{"formula": "ErPt2 on ZnTe(001)", "xc": "ML-r²SCAN with HSE06 band edges", "remark": "this method failed a lab check; 4f levels left out", "electron barrier [eV]": 1.0}
{"formula": "a-Ga₀.₆₅Ge₀.₀₅Te₀.₀₉Se₀.₂₁", "xc": "ML-HSE06", "remark": "a learned potential made the glass", "estimated gap without tail states [eV]": 1.9}